Learned estimates of DFT results for possibly hypothetical materials (not simulated directly):

formula; functional; remark; predicted Tauc bandgap Eg [eV]
non-crystalline lanthanum aluminum oxynitride (La0.77Al0.23O0.614N0.59); ML-r2SCAN with HSE06's shift; "a learned potential made the glass; this method failed a lab check"; 2.9